Estimates, from a fitted model

Columns: ML-estimated band gap energy [eV]; ML-estimated total thermal conductivity [W/m·K]; ML-estimated volume per atom [Å³]; ML-estimated polycrystalline shear modulus [GPa]
Mg2InSi2AsP4: 1.95, 6.5, 21.9, 33.9
Ba2Co2PS7: 1.75, 1.1, 23.3, 19.8
Ni1.5Ge3.5I4: 1.20, 1.1, 28.7, 12.2
Ga0.9B0.1N: 3.51, 18, 10.97, 121
AlAs0.12Sb0.88: 1.60, 18, 28.1, 31.9
KLi5Se3 [P4/nbm, #125]: 3.41, 3.3, 20.7, 20.3
CaPr2Te4: 1.24, 1.1, 33.6, 20.8
YP2Se: 1.08, 3.5, 21.0, 39.8
NaP5S8: 2.65, 1.6, 22.9, 9.7
BaSe2.91Ti0.09: 1.44, 0.72, 28.8, 18.2
Ta2GaCuS6: 1.14, 1.8, 19.41, 29.3
Sr2GdInS6: 2.34, 1.2, 24.0, 27.1
Bi6Cd4TeSe12: 0.55, 0.59, 27.5, 20.3
CrBi(SeO3)3: 2.73, 1.4, 14.42, 26.3
BiOBr0.33I0.67: 1.82, 0.9, 23.2, 21.2
In0.19Ga0.81CuSe2: 1.51, 3.5, 22.3, 27.8